Machine-learning estimates, not calculations

{"compound": "Be (0001) coating on SiO2 (0001) (quartz type)", "method": "surrogate r2SCAN+rVV10", "remark": "this method failed a lab check: a work of adhesion's change between two substrates", "separation work [J/m^2]": 0.1}
{"compound": "P63/mmc Ti3SiC2(0001) on 4H SiC(0001)B", "method": "surrogate r2SCAN+rVV10", "remark": "this method failed a lab check: work of separation", "ideal work of separation (W_sep) [J/m^2]": 6.3}